Approximate values from a learned model for real and hypothetical materials (not simulated directly):

With ML-DFT-HSE06, we obtain for a substitutional Al impurity at the Si site (Al_{Si}) in tetragonal BeSiAs₂ (P4̄m2) (remark: further charges may be stable) an acceptor ionization energy (0/-1) of 0.05 eV.